Learned estimates of DFT results for possibly hypothetical materials (not simulated directly):

Crystal	Space group	Theory	Result
Na₃Re₂NCl₁₀	I4/mmm	ML-r²SCAN+rVV10	hole effective mass mh* 5.5 m₀
LaYTiO₅	P2₁/c	ML-r²SCAN+rVV10	hole effective mass mh* 2.98 m₀
CaGaAlSe₄	P4/nbm	ML-r²SCAN+rVV10	hole effective mass mh* 0.81 m₀
Al₂(SO₃)₃·6H₂O	P6̄2c	ML-r²SCAN+rVV10	hole effective mass mh* 14.1 m₀
Na₄Ta₃RuS₁₂	R3̄	ML-r²SCAN	hole effective mass mh* 2.37 m₀
C8H3B2Br4MnO3	P-1	ML-r²SCAN+rVV10, averaged at 300 K	average effective mass of holes 20.1 m₀
Ni₂SeF₄·H₂F	P2₁	ML-r²SCAN	hole effective mass mh* 6.6 m₀
C10H12N2O10Zn2	P21/c	ML-r²SCAN+rVV10	hole effective mass mh* 7.1 m₀
LiCuP₂N₄	I4̄	ML-r²SCAN	hole effective mass mh* 3.20 m₀
Na₂TaPtBr₆Cl₃	P1	ML-r²SCAN+rVV10	hole effective mass mh* 5.2 m₀
K3TlTaO3F3	I4mm	ML-r²SCAN+rVV10	hole effective mass mh* 1.02 m₀
Ba2CaCl6	P42/mnm	ML-r²SCAN+rVV10	hole effective mass mh* 3.19 m₀
PH₈C₆O₂F₃	P1̄	ML-r²SCAN+rVV10	hole effective mass mh* 8.5 m₀
gypsum (CaSO₄·2H₂O)	-	ML-r²SCAN+rVV10	hole effective mass mh* 12.1 m₀
Ca15Mg6Ni4As10S10	P2/c	ML-HSE06 with spin–orbit coupling	hole effective mass mh* 0.63 m₀
Sb₄N₄F₈	P2₁/c	ML-r²SCAN+rVV10	hole effective mass mh* 2.22 m₀
Ag₂AuPO₄	Fmm2	ML-r²SCAN	hole effective mass mh* 1.31 m₀
TlBiTeSe	R3m	ML-r²SCAN+rVV10	hole effective mass mh* 0.217 m₀
RbAuP₂Br	C2/m	ML-r²SCAN+rVV10	hole effective mass mh* 0.80 m₀
Cs2CeAcS4	P2/m	ML-r²SCAN+rVV10	hole effective mass mh* 35 m₀
Sr₂CoSbO₆	Fm3̄m	ML-r²SCAN+U	hole effective mass mh* 1.64 m₀
Na₂BaTa₂O₇	I4/mmm	ML-r²SCAN	hole effective mass mh* 3.00 m₀
Ge₁₂H₈B₄O₁₄Pr₂	C2/c	ML-r²SCAN+rVV10	hole effective mass mh* 2.59 m₀
KRb₂BO₃	Pmmn	ML-r²SCAN	hole effective mass mh* 4.3 m₀